# Estimates from a network trained on simulations for materials that may not exist

- P-3m1 Ta2C(0001) on P63/mmc YCuO2(11-20): ML-r²SCAN+rVV10 (remark: this method failed a lab check) ideal work of separation 2.46 J/m²
- β-AlGaO₃/β-AlInₓGa₁₋ₓO₃ (x = 0.5) heterojunction grown on β-Ga₂O₃(001): an ML model of a dielectric-dependent hybrid + SOC (remark: this method failed a lab check) conduction band offset (β-AlIn₀.₅Ga₀.₅O₃ relative to β-AlGaO₃) -0.75 eV